Rough figures, taken from calculations and perturbed at random.

Evaluating the E_mig within the (1 1 0) plane for germanium-vacancy-assisted migration of germanium-site yttrium in rutile germanium dioxide (q = -5) (remark: The guest and the vacancy have formal charges of one sign, so they may repel, and be kept together only by the definition) with approximate r2SCAN gives 2.5 eV.
Checked the approximate HSE06 migration barrier for 3D percolation for interstitial arsenic (As_i) diffusion in wurtzite aluminum nitride (q = -1) and got about 2.05 eV.
For reference, the approximate HSE06 migration barrier for 3D percolation for aluminum-vacancy-assisted migration of aluminum-site lanthanum in corundum alumina (q = -3) (remark: The lowest form has the vacancy as far from the guest as the definition allows, so they may repel, and be kept together only by the definition) is about 2.5 eV.
For interstitial lanthanum (La_i) diffusion in zinc blende indium phosphide (q = +3), the approximate r2SCAN migration barrier for 3D percolation is 0.46 eV.
Density functional theory with approximate r2SCAN puts the migration barrier for 3D percolation for Al migration by the vacancy mechanism in ZnSe (F-43m, zinc-blende, on Zn's site, paired with a vacancy of Zn, charge -1) at 1.57 eV.
With exchange and correlation described by approximate r2SCAN, the migration barrier for 3D percolation for interstitial beryllium (Be_i) diffusion in zinc blende indium phosphide (q = +2) is 0.67 eV.
What does approximate r2SCAN give for the migration barrier for 3D percolation of interstitial sulfur (S_i) diffusion in tetragonal strontium titanate (q = +2)? about 1.37 eV.
For interstitial germanium (Ge_i) diffusion in fluorite-type calcium fluoride (q = 0), the migration barrier for 3D percolation at the approximate r2SCAN level of theory is 0.82 eV.
For reference, the approximate HSE06 migration barrier along [0 0 1] for F migration by the interstitial mechanism in GeO2 (P3121, α-quartz, charge +1) is 1.1 eV.
Within approximate HSE06, the migration barrier along [0 0 1] for interstitial chromium (Cr_i) diffusion in α-quartz germanium dioxide (q = +3, unpaired electrons: 3) comes to about 0.95 eV.
Next is N migration by the interstitial mechanism in YOF (R-3m, rhombohedral, charge -3) (remark: In r2SCAN a form with the displaced host atom further from the guest, or the host further rearranged, lies up to 0.5 eV below the lowest compact form; In r2SCAN the search met a form with two or more host atoms on other elements' sites, 1.3 eV under the path's top), where approximate r2SCAN puts the E_mig within the (0 0 1) plane at about 3.1 eV.
If approximate r2SCAN is used for Cl migration by the interstitial mechanism in Al2O3 (C2/m, θ-phase, charge -1), the resulting migration barrier along [0 1 0] is about 1.1 eV.
For reference, the approximate r2SCAN migration barrier for 3D percolation for interstitial nitrogen (N_i) diffusion in bixbyite indium oxide (q = +3) is about 1.0 eV.
If approximate r2SCAN is used for interstitial cobalt (Co_i) diffusion in fluorite-type calcium fluoride (q = +2, unpaired electrons: 3) (remark: By the program's test, r2SCAN's top is a crossing of two electronic states, and not a smooth saddle), the resulting migration barrier for 3D percolation is 2.77 eV.
